Properties predicted by machine learning for known or invented materials (not simulated directly)

With ML-r2SCAN+rVV10, we obtain for the (211) surface of ScGe3K4 (Pm-3n) a work function of 2.22 eV.
Calculations on PtBiSe (Pbcn) with ML-HSE06+D3 yield a formation energy of -0.35 eV per atom.
With an ML model of the study of adsorption in HSE06+D4 (starting from r2SCAN's structures), we obtain for a (101)-oriented surface of Hf4Fe3Cu (P4/mmm) an adsorption energy of H2O by HSE06+D4 of -1.03 eV.
With ML-r2SCAN, we obtain for a dilute solid solution of lanthanum in Mn (manganese) (I-43m) a heat of solution from its element of 1.44 eV.
Calculations on V_Ni migration in Ni2MnTa2Se8 (C2/c) (ion charge: 2, path: the easiest) with ML-HSE06 on a learned potential's paths yield a migration barrier of 1.18 eV.
Calculations on InAuF5 (P-1) with ML-r2SCAN yield an electronic permittivity of 2.86.
Calculations on a (20-1)-oriented surface of Mo2S5 (molybdenum(V) sulfide) (Cm) with ML-r2SCAN+rVV10 yield an ionization energy of 5.56 eV.
With ML-r2SCAN, we obtain for ScVO3 (Pnma) an electron effective mass of 4.6 electron masses.
With ML-PBEsol, we obtain for Ba2ScZn3O7 (Pmmm) a bulk modulus of 127 GPa.
With ML-r2SCAN, we obtain for Na2MoSeO7 (P21/c) a static dielectric constant of 7.9.
Calculations on BaV(BO3)2 (R-3) with ML-r2SCAN+U (remark: without LO-TO splitting) yield a highest zone-center phonon of 1246 cm⁻¹.
With an ML model of a dielectric-dependent hybrid + spin-orbit coupling, we obtain for a BaSn0.75Ge0.25O3/BaHf0.5Ti0.5O3 heterostructure, (001) orientation, at the in-plane lattice constant of GdScO3 (remark: this method failed a lab check) an electron barrier from the first layer into the second of 1.84 eV.